Estimates for ideal, clean interfaces

formula & theory & remark & interfacial work of separation [J/m2] \\
\hline
interface between Au(001) and Nb$_2$O$_5$(110) (B-type pentoxide type) & ML-r2SCAN+rVV10 & this method failed a lab check: a work of adhesion's change between two substrates & 0.69 \\
interface between V(110) and SiO$_2$(0001) (quartz structure) & ML-r2SCAN+rVV10 & this method failed a lab check: a work of adhesion's change between two substrates & 0.31 \\
NbIr(110) [P4/mmm]/YGe$_3$(021) [Cmcm] junction & ML-r2SCAN+rVV10 & - & 3.6 \\
ZnGa$_2$O$_4$(100) [Fd$\bar{3}$m]/Li$_3$NbO$_4$(100) [I$\bar{4}$3m] junction & ML-r2SCAN+rVV10 & - & 1.07 \\
Ta$_4$N$_5$(100) [I4/m]/Ti$_5$Al$_2$C$_3$(0001) [R$\bar{3}$m] junction & ML-r2SCAN+rVV10 & - & 4.26 \\
YH$_2$(110) [Fm$\bar{3}$m]/MgAg(110) [Pm$\bar{3}$m] junction & ML-r2SCAN+rVV10 & - & 1.38 \\
Ga$_2$O$_3$(0001) [R$\bar{3}$c]/In$_2$Ge$_2$O$_7$(010) [C2/m] junction & ML-r2SCAN+rVV10 & - & 2.09 \\
V$_3$B$_2$(110) [P4/mbm]/ZnGa$_2$O$_4$(110) [Fd$\bar{3}$m] junction & ML-r2SCAN+rVV10 & this method failed a lab check: work of separation & 4.06 \\
P63/mmc Zr(10-11) on Pm-3m CsCl(110) & ML-r2SCAN+rVV10 & this method failed a lab check: work of separation & 0.83 \\
PtSb(10$\bar{1}$1) [P6$_3$/mmc]/ZnSe(111)B [F$\bar{4}$3m] junction & ML-r2SCAN+rVV10 & this method failed a lab check: work of separation & 1.22 \\
P63/mmc SrIn2P2(0001) on P21/m TiS3(101) & ML-r2SCAN+rVV10 & - & 1.1 \\
Nb$_6$C$_5$(021) [C2/m]/PrMg(100) [Pm$\bar{3}$m] junction & ML-r2SCAN+rVV10 & - & 3.19 \\
interface between Rh(001) and TaC(001) (rock salt type) & ML-r2SCAN+rVV10 & this method has passed no lab check, and failed one on pairs that react & 4.05 \\
Fm-3m SnF3(100) on Fm-3m SrSe(100) & ML-r2SCAN+rVV10 & - & 0.62 \\
YGe(010) [Cmcm]/BaSnO$_3$(110) [Pm$\bar{3}$m] junction & ML-r2SCAN+rVV10 & this method failed a lab check: work of separation & 2.3 \\
BaPdS$_2$(110) [Cmcm]/Ag$_2$MoO$_4$(111) [Fd$\bar{3}$m] junction & ML-r2SCAN+rVV10 & - & 0.95 \\
Pm-3m LaCd(110) on Pmc21 AlInN2(110) [wurtzite (10-10)] & ML-r2SCAN+rVV10 & this method failed a lab check: work of separation & 2.71 \\
TiB$_2$(0001) [P6/mmm]/InPS$_4$(100) [I$\bar{4}$] junction & ML-r2SCAN+rVV10 & this method failed a lab check: work of separation & 3.66 \\
Mo$_3$B$_2$(110) [P4/mbm]/HfC(100) [Fm$\bar{3}$m] junction & ML-r2SCAN+rVV10 & - & 4.12 \\
TaO$_2$(110) [P4$_2$/mnm]/ZrRu(100) [Pm$\bar{3}$m] junction & ML-r2SCAN+rVV10 & - & 2.89 \\
TmMg(100) [Pm$\bar{3}$m]/CuGaTe$_2$(103) [I$\bar{4}$2d] junction & ML-r2SCAN+rVV10 & this method failed a lab check: work of separation & 2.45 \\
TaO$_2$(110) [P4$_2$/mnm]/SrZn$_2$P$_2$(0001) [P$\bar{3}$m1] junction & ML-r2SCAN+rVV10 & this method failed a lab check: work of separation & 1.05 \\
YGe$_3$(010) [Cmcm]/Au(111) [Fm$\bar{3}$m] junction & ML-r2SCAN+rVV10 & - & 2.68 \\
Os(10$\bar{1}$1) [P6$_3$/mmc]/NaErS$_2$(0001) [R$\bar{3}$m] junction & ML-r2SCAN+rVV10 & this method failed a lab check: work of separation & 0.65 \\
I4/mcm SrS2(100) on R-3m Sb2Te2Se(0001) & ML-r2SCAN+rVV10 & - & 0.4 \\
Fm-3m Ir(110) on C2/c Bi2Se3O10(100) & ML-r2SCAN+rVV10 & this method failed a lab check: work of separation & 1.81 \\
PaN(100) [Fm$\bar{3}$m]/Cu(100) [Fm$\bar{3}$m] junction & ML-r2SCAN+rVV10 & - & 2.34 \\
InOF(101) [Fddd]/PrOCl(001) [P4/nmm] junction & ML-r2SCAN+rVV10 & - & 0.64 \\
NaAlF$_4$(010) [Cmcm]/HfZrO$_4$(001) [P$\bar{1}$] [baddeleyite (001)] junction & ML-r2SCAN+rVV10 & - & 0.61 \\
SmRh(110) [Pm$\bar{3}$m]/Pd$_{20}$Te$_7$(11$\bar{2}$0) [R$\bar{3}$] junction & ML-r2SCAN+rVV10 & - & 2.65 \\
ZrIr$_3$(100) [Pm$\bar{3}$m]/Mo(110) [Im$\bar{3}$m] junction & ML-r2SCAN+rVV10 & - & 5.94 \\
Fm-3m Rh(111) on P63/mmc Ru(10-10) & ML-r2SCAN+rVV10 & - & 5.34 \\